Properties predicted by machine learning for possibly hypothetical materials.

When Cl replacing O in CuYO<sub>2</sub> (No. 166) is calculated with ML-HSE06 (remark: further charges may be stable), the acceptor ionization energy (0/-) is 2.93 eV. When Ge replacing P in SnCd<sub>2</sub>SiP<sub>4</sub> (No. 82) is calculated with ML-DD-RSH-CAM (remark: further charges may be stable), the acceptor ionization energy (0/-) is 0.72 eV. We ran ML-DD-RSH-CAM on Mg replacing Al in AlIn<sub>3</sub>P<sub>4</sub> (No. 215) (remark: further charges may be stable) and found that its acceptor ionization energy (0/-) is 0.07 eV. When Fe on S's site in KLaS2 (R-3m) is calculated with ML-r²SCAN+rVV10 with HSE06 band edges (remark: further charges may be stable), the acceptor ionization energy (0/-) is 2.62 eV. We ran ML-HSE06 on Cl replacing Se in TeSe<sub>5</sub> (No. 5) (remark: further charges may be stable) and found that its acceptor ionization energy (0/-) is 1.02 eV. We ran ML-r²SCAN+rVV10 with HSE06 band edges on a Ga monovacancy in GaS (gallium(II) sulfide) (No. 194) (remark: further charges may be stable) and found that its acceptor ionization energy (0/-) is 0.27 eV. When Li vacancy in Li3AlS3 (Pnma) is calculated with ML-HSE06 (remark: further charges may be stable), the acceptor ionization energy (0/-) is 0.84 eV. We ran ML-r²SCAN with HSE06 band edges on interstitial O in SrMg(CO3)2 (Pmc21) (remark: further charges may be stable) and found that its acceptor ionization energy (0/-) is 2.42 eV.